crystal, method, remark, interface separation energy [J/m^2]
P213 PtAl(111)/F-43m CdS(100) stack, ML-r²SCAN+rVV10, this method failed a lab check, 1.94
Pm-3m CuAu3(110)/P42/mcm AgTaF6(001) stack, ML-r²SCAN+rVV10, this method failed a lab check, 0.76